Machine-learning estimates, not calculations

We ran ML-estimated HSE06 on substitutional Cl on the N site as a nearest neighbour of an extra Ni atom between lattice sites in hexagonal BN and found that its binding energy (positive if they attract) (Cl_N(+2) + Ni_i(0) → Cl_N–Ni_i(+2)) is 0.67 eV. When Ga on the N sublattice and the C-on-Ga substitution side by side in wurtzite GaN is calculated with ML-HSE06, the binding energy (positive if they attract) (C_Ga(+1) + Ga_N(0) → C_Ga–Ga_N(+1)) is 2.88 eV. When Y on Ga's site next to Zn on Ga's site in β-Ga2O3 is calculated with surrogate HSE06, the binding energy for Y_Ga(0) + Zn_Ga(-1) → Y_Ga–Zn_Ga(-1) is 0.07 eV. We ran surrogate HSE06 on the O vacancy immediately neighbouring substitutional Sc on the Ti site in anatase TiO2 and found that its binding energy evaluated at mid-gap is 0.1 eV.